Estimated by a model fitted to DFT

With estimated r2SCAN+rVV10, we obtain for R-3m PtCoO2(01-12) on I-42d CdSnP2(100) (remark: this method failed a lab check: work of separation) a work of interfacial separation of 1.35 J/m^2.
Calculations on cubic LaRh2(100) grown on tetragonal Sr4As2O(001) with estimated r2SCAN+rVV10 (remark: this method failed a lab check: work of separation) yield a work of interfacial separation of 1.64 J/m^2.
Calculations on rhombohedral Pd20Te7(01-12) grown on face-centered cubic Ag(100) with estimated r2SCAN+rVV10 yield a work of interfacial separation of 2.07 J/m^2.
With estimated r2SCAN+rVV10, we obtain for hexagonal AlN(0001)A grown on hexagonal ZnO(10-10) a work of interfacial separation of 3.02 J/m^2.